Machine-learning estimates, not calculations

{"compound": "silicon", "system": "Sn on Si's site next to interstitial Mn", "method": "ML-estimated HSE06", "binding energy (positive if they attract) (Sn_Si(0) + Mn_i(0) → Sn_Si–Mn_i(0)) [eV]": 0.1}
{"compound": "baddeleyite-type HfO2", "system": "Ba_Hf-Mn_i pair", "method": "estimated HSE06", "fixed-charge binding energy for Ba_Hf(-2) + Mn_i(+2) → Ba_Hf–Mn_i(0) [eV]": 1.48}
{"compound": "3C-SiC", "system": "Ni atom at an interstitial site paired with interstitial Si", "method": "surrogate HSE06", "energy released by the reaction Ni_i(0) + Si_i(0) → Ni_i–Si_i(0) [eV]": 1.16}